In<sub>2</sub>PdSn<sub>6</sub> [Cmmm]; ML-r²SCAN; Drude plasma frequency: 6.08 eV
Sc2Pd23Au3 [C2/m]; ML-r²SCAN; Drude plasma frequency: 3.83 eV
Zr<sub>3</sub>VGa<sub>2</sub>Fe<sub>3</sub>Rh<sub>4</sub> [R-3m]; ML-r2SCAN, from the Fermi surface; ⟨ω<sub>p</sub>⟩: 2.20 eV
Ta<sub>2</sub>Nb<sub>6</sub>V<sub>2</sub>SnPd<sub>9</sub> [Ima2]; ML-r²SCAN; Drude plasma frequency: 2.91 eV
FeB-type LaCu; ML-r²SCAN; Drude plasma frequency: 2.48 eV
Zr16B35Ru5Rh7Au [R-3m]; ML-r²SCAN; Drude plasma frequency: 2.19 eV
VZn<sub>4</sub>Pd<sub>11</sub>Au<sub>16</sub> [P6/mmm]; ML-r²SCAN; Drude plasma frequency: 4.08 eV
Hf<sub>2</sub>Pd<sub>2</sub>Ge [P4/mbm]; ML-r²SCAN; Drude plasma frequency: 3.92 eV
HfTi2Mn [F-43m]; ML-r²SCAN; Drude plasma frequency: 3.78 eV
Pt<sub>3</sub>Ge<sub>4</sub>IrSe<sub>4</sub> [P1]; ML-r2SCAN+rVV10; Drude plasma frequency: 2.23 eV
V<sub>8</sub>CrAl<sub>2</sub> [P-1]; ML-r²SCAN; Drude plasma frequency: 1.89 eV
Zr<sub>3</sub>ZnAu<sub>2</sub> [Cmmm]; ML-r²SCAN; Drude plasma frequency: 3.94 eV
La<sub>3</sub>NiSi<sub>3</sub> [Imm2]; ML-r²SCAN; Drude plasma frequency: 2.00 eV
MnCu<sub>2</sub>Rh [I-4m2]; ML-r²SCAN; Drude plasma frequency: 3.76 eV
Ca<sub>3</sub>Pr<sub>4</sub>Zn<sub>8</sub>Ni<sub>2</sub>Au [C2/c]; ML-r²SCAN; Drude plasma frequency: 2.48 eV
Ti<sub>3</sub>CuAl<sub>2</sub>C [Fd-3m]; ML-r²SCAN; Drude plasma frequency: 1.70 eV
Ti<sub>2</sub>TaPt<sub>3</sub> [Imma]; ML-r²SCAN; Drude plasma frequency: 4.66 eV
Sn<sub>7</sub>Se<sub>3</sub> [R3m]; ML-r2SCAN+rVV10; Drude plasma frequency: 1.86 eV
Ni<sub>7</sub>Ge [I4/mmm]; ML-r²SCAN; Drude plasma frequency: 4.25 eV
Sr<sub>4</sub>LaGe<sub>5</sub>O<sub>15</sub> [C2/m]; ML-r2SCAN+rVV10, from the Fermi surface; ⟨ω<sub>p</sub>⟩: 2.88 eV
Na2Mg6Al16Cu2Rh [C2/m]; ML-r²SCAN; Drude plasma frequency: 4.33 eV
Ni<sub>5</sub>CuGa<sub>6</sub> [Cmmm]; ML-r²SCAN; Drude plasma frequency: 6.50 eV
Sr<sub>3</sub>ZnGa<sub>16</sub>Si<sub>2</sub>Ge<sub>6</sub> [P-3m1]; ML-r²SCAN; Drude plasma frequency: 3.06 eV
O2Cu5Ni [Pbam]; ML-r²SCAN; Drude plasma frequency: 2.57 eV